A fitted model's guesses for possibly hypothetical materials (not first-principles results):

* Pd [P63/mmc, No. 194], Mg in dilute solid solution: ML-r²SCAN heat of solution from its element -2.14 eV
* TiS3 monolayer in contact with Ti3C2Cl2: ML-r2SCAN+rVV10 with HSE06 band edges (remark: this method failed a lab check) electron barrier 0.30 eV
* Dy3Cr2Ga3O12 [P1, No. 1]: ML-r²SCAN shear modulus 95 GPa
* ordered Mg0.5Hg0.5BeSe2 [I-42d, No. 122]: ML-r²SCAN electronic permittivity 6.26
* CsCrTe [P4/nmm, No. 129], (001) surface plane, from the bulk band edges: ML-HSE06 ionization potential 2.00 eV
* CaTiO3 [Pnma], interstitial H: an ML model of the study of a defect (r2SCAN, against HSE06's band edges, with one trapped carrier's self-interaction removed) (remark: further charges may be stable) defect's formation energy in mid-gap, under the growth that favours it 0.11 eV
* GaS monolayer in contact with Pd(111): ML-r2SCAN+rVV10 with HSE06 band edges (remark: this method failed a lab check) electron barrier 1.16 eV
* GaSc deposited on a-HfO2: ML-r²SCAN (remark: a learned potential made the glass) unrelaxed work of separation 3.23 J/m²
* ZrS2 monolayer in contact with HfN(100): ML-r2SCAN+rVV10 unrelaxed work of separation 2.18 J/m²
* Sb2Po3 [C2/m, No. 12], (010) surface plane: ML-r²SCAN surface energy 0.21 J/m²
* BiSbIBr6 [P321, No. 150]: ML-r2SCAN and r2SCAN+rVV10 static dielectric constant 12.0
* Ca2ZrO4 [Pnma, No. 62], (112) surface plane, from the bulk band edges: ML-HSE06 ionization potential 6.46 eV
* ZnTa2O5 [Pmmm, No. 47], (001) surface plane: ML-r²SCAN surface energy 0.82 J/m²
* Bi2O2Te [I4/mmm], (001) surface: ML-r²SCAN adsorption energy of NH3 by r2SCAN -0.61 eV
* K9Ag7Te7S23 [Pca21, No. 29]: ML-r²SCAN mean lattice thermal conductivity with one isotope of each element at 300 K by the Boltzmann equation in r2SCAN 0.313 W/(m K)
* SrFeBP2O8(OH)2 [C2/c, No. 15]: ML-r2SCAN+U and HSE06 static dielectric constant 8.8